Machine-learning estimates for possibly hypothetical materials (not simulated directly).

Formula  Space group  Theory  Polaronic electron mass [m_e]
rhodium diphosphide (RhP2)  P21/c, #14  ML-r2SCAN  0.87
CaBe2WN4  I-42m, #121  ML-r2SCAN  0.99
KRb2O3  R-3m, #166  ML-r2SCAN  4.6
mercury thiogallate (HgGa2S4)  I-4, #82  ML-r2SCAN+rVV10 and r2SCAN  0.235
KNiVO4  R-3  ML-r2SCAN  13.6
Sn2Mo4W3Se12S6  P3m1, #156  ML-r2SCAN+rVV10 and r2SCAN  0.47
WMo2Se4O2  P3m1, #156  ML-r2SCAN+rVV10 and r2SCAN  0.59
BaCa2Sb2  P-3m1, #164  ML-r2SCAN+rVV10 and r2SCAN  0.71
Ca2Zn3Cd3S8  C2, #5  ML-r2SCAN  0.286
barium orthotellurate (Ba3TeO6)  P21/c, #14  ML-r2SCAN  1.12
Hf2WO6  P42/mnm, #136  ML-r2SCAN  3.67
Li2SnF6  P42/mnm  ML-r2SCAN  2.31
MgCaSrF6  P312, #149  ML-r2SCAN  1.77
CdHfAsP  Cc, #9  ML-r2SCAN  0.50
MnMo2Se4S2  P3m1, #156  ML-r2SCAN+rVV10 and r2SCAN  0.89
MgSiB4O9  C2/m  ML-r2SCAN  0.87